The following values are all machine-learning estimates of the named functional's results, rather than calculations or measurements. Some random noise has been added.

The ML-r2SCAN+rVV10 result for the interfacial work of separation (both surfaces relaxed, impurity retained by the one that binds it more strongly) of rock salt-type LiCl(001) covered first with 0.54 ML of C and then with Pt(001) (remark: this method failed a lab check: a work of adhesion's change between two substrates) is 0.32 J/m2.
We report the ML-r2SCAN bulk-to-interface segregation energy for one P atom in place of a host Si atom at the plane of contact between Ca2N and Si(111) (remark: an idealized interface) as -1.9 eV.
For reference, the ML-HSE06 binding energy (energy released when two neutral defects form a neutral pair) for the Ti interstitial directly beside substitutional Ba on the Ge site in germanium is about 2.4 eV.
In ML-r2SCAN, the segregation energy (dopant energy at the best interface site minus that inside the semiconductor) associated with Si on a host lattice site at the interface of ZrGe (FeB type) on Ge(110) (remark: an idealized interface) is -0.1 eV.
[ML-r2SCAN] The solute segregation energy (energy with the dopant at its preferred interface site less that with it in the semiconductor) for the Hf interstitial at the junction of Ir2Si (Co2Si type) and Si(110) (remark: an idealized interface) is -3.4 eV.
The entry for the 1NN complex of the Nb interstitial with Te at a site normally held by Ge in germanium records the ML-HSE06 binding energy (drop in energy from two distant neutral defects to one neutral pair) as 0.7 eV.
With ML-HSE06, the neutral-pair binding energy for a pair of adjacent defects in Ge comprising the Ag interstitial and Cu at a site normally held by Ge is 1.30 eV.
Result for the F_C substitutional defect next to substitutional vanadium on the Si site in 3C-SiC (remark: all defects neutral), ML-HSE06 level, defect-defect binding energy: about 1.6 eV.
The entry for a substitutional F atom as a nearest neighbour of an interstitial Hf atom in Si records the ML-HSE06 complex binding energy (sum of the two neutral formation energies minus that of the neutral pair) as about 3.3 eV.
The value we adopt for the ML-HSE06 association energy (energy released on pairing, with all species neutral) of one Ni atom in an interstitial position as a nearest neighbour of a substitutional Ba atom in Ge (Fd-3m) is 2.1 eV.
Entry for P occupying one O site in the first coordination shell of the La vacancy in LaAlO3: ML-HSE06 pair binding energy (energy of the isolated neutral defects minus that of the neutral pair) = 3.2 eV.
